ML estimates for materials that may not exist:

## BeTe(001) covered by CrB
ML-DFT (r2SCAN) results
specific interfacial energy: 2.54 J/m2

## NiN2 (nickel pernitride) in P41212, no. 92
an ML model of a calculation of effective masses (r²SCAN on HSE06's structure, without spin-orbit coupling) results
average hole effective mass: 1.26 mₑ